formula & symmetry & case & method & remark & result \\
\hline
amorphous Sr39Ta34Si18Al9 oxide & - & - & an ML model of a learned potential & - & ρ$_{mass}$ 5.3 g/cm^3 \\
SiGe(110) contacted by Gd$_3$Si$_5$ & - & - & ML-r2SCAN with HSE06 band edges & this method failed a lab check; 4f levels left out & Schottky barrier height for electrons 0.7 eV \\
Ga2SSe2 & Pna21 & at 300 K & ML-r2SCAN+rVV10 & - & isotopically pure κ$_{ph}$ 5 W/(m K) \\
Ga$_{12}$Cs$_2$Ge$_3$Sb$_{10}$Se$_{11}$ & I$\bar{4}$ & T = 300 K & ML-r2SCAN+rVV10 & - & isotopically pure κ$_{ph}$ 2.0 W/(m K) \\
AlN(10$\bar{1}$0) contacted by AuPb$_2$ & - & - & ML-DFT (r2SCAN) & - & specific interface energy γ$_i$ 2.1 J/m2 \\
SrYRh2Al4 & Amm2 & - & ML-DFT (r2SCAN) & - & E$_{form}$ -0.8 eV per atom \\
ordered Bi$_2$Se$_{1.5}$S$_{1.5}$ & Pmc2$_1$ & T = 300 K & ML-DFT (r2SCAN) & - & isotopically pure κ$_{ph}$ 1.0 W/(m K) \\
GeAs$_2$Se$_4$ & R$\bar{3}$m & arsenic-site sulfur (S$_\text{As}$) & an ML model of the study of a defect (r2SCAN+rVV10, against HSE06's band edges) & further charges may be stable & ΔE$_f$ of the defect at midgap under optimal growth conditions for its formation 0.6 eV \\
Ti-Al-Si-O glass (cation ratio Ti:Al:Si = 64:26:10) & - & - & ML-hybrid DFT (HSE06) & a learned potential made the glass & estimated E$_g$ including tail states 4.0 eV \\
Pt$_3$WLa$_2$ & P6$_3$/mmc & - & ML-DFT (r2SCAN) & - & E$_{form}$ -0.8 eV per atom \\
orthorhombic Ag$_3$Sn(001) deposited on orthorhombic BaSiO$_3$(001) & - & - & ML-r2SCAN+rVV10 with HSE06 band edges & this method failed a lab check & Schottky barrier height for electrons 2.7 eV \\
La8Lu4BiP7O4 & C2/m & neutral O vacancy, O-rich & ML-DFT (r2SCAN) & - & energy of formation 6.7 eV \\
ThBi$_2$S$_5$ & P$\bar{1}$ & - & ML-DFT (r2SCAN) & - & CBM effective mass 0.7 m_0 \\
(Si$_{0.53}$Sn$_{0.47}$)O$_2$ glass & - & - & ML-r2SCAN with HSE06's shift & a learned potential made the glass; this method failed a lab check & estimated Tauc band gap 3.6 eV \\
graphite/ML MoSSe (S side down) & - & - & ML-r2SCAN+rVV10 & - & unrelaxed W$_{sep}$ 0.3 J/m2 \\
Ag$_5$Ir$_6$B$_2$ & P$\bar{6}$2m & - & ML-DFT (r2SCAN) & - & average linear thermal expansion coefficient at 300 K 11 ×10⁻⁶ K⁻¹ \\
VGaSr$_2$O$_6$ & Fm$\bar{3}$m & - & ML-DFT (r2SCAN) & - & CBM effective mass 2.3 m_0 \\
Pd6Au5Ge & Immm & - & ML-DFT (r2SCAN) & - & plasma frequency ω$_p$ 5.0 eV \\
Nb$_9$Co$_2$S$_6$ & P$\bar{6}$2m & - & ML-DFT (r2SCAN) & - & shear modulus 57 GPa \\
Hf3Co2IrRh5 & Pnma & - & ML-DFT (r2SCAN) & - & estimated bandgap 0.0 eV \\
tetragonal HfO$_2$(001) deposited on tetragonal BiOCl(001) & - & - & ML-r2SCAN+rVV10 & this method failed a lab check & work of separation W$_{sep}$ 0.4 J/m2 \\
AlGaN$_2$(10$\bar{1}$0) contacted by Yb$_3$Si$_5$ & - & - & ML-r2SCAN with HSE06 band edges & this method failed a lab check & Schottky barrier height for electrons 1.7 eV \\
(11$\bar{2}$0) MnCd$_2$S$_2$ surface & R3m & - & ML-DFT (r2SCAN) & - & VBM depth below vacuum 5.4 eV \\
Ti(10$\bar{1}$1)/ML MoTe$_2$ & - & - & ML-r2SCAN+rVV10 with HSE06 band edges & this method failed a lab check & Schottky barrier height for electrons 0.7 eV \\
(111) Sn$_2$Au$_2$Sb surface & Cc & - & ML-DFT (r2SCAN) & - & surface energy σ 0.5 J/m2 \\
Ta$_{0.7}$Y$_{0.3}$O$_{2.2}$ gate dielectric on ML WS$_2$ & - & - & ML-r2SCAN with hybrid band edges & a learned potential made the glass; this method failed a lab check & electron barrier from the semiconductor into the insulator 1.2 eV \\
ordered Zr$_{0.5}$Ti$_{0.5}$PtSn & Pm & - & ML-DFT (r2SCAN) & - & bulk modulus 149 GPa \\
GaSb(110) contacted by ScCu$_2$Ga & - & - & ML-DFT (r2SCAN) & - & specific interface energy γ$_i$ 0.3 J/m2 \\
FeY$_7$Ca$_4$P$_8$O$_4$ & Pmm2 & T = 300 K & ML-DFT (r2SCAN) & - & isotopically pure κ$_{ph}$ 4 W/(m K) \\
Nb$_2$Sr$_3$Se$_8$ & C2/c & - & ML-DFT (r2SCAN) & - & E$_{form}$ -1.5 eV per atom \\
Hf$_3$Tl$_4$O$_{12}$ & P$\bar{1}$ & - & ML-DFT (r2SCAN) & - & bulk modulus 157 GPa \\
orthorhombic GeSe(100) deposited on bcc Ta(100) & - & - & ML-r2SCAN+rVV10 & this method failed a lab check & work of separation W$_{sep}$ 3.0 J/m2 \\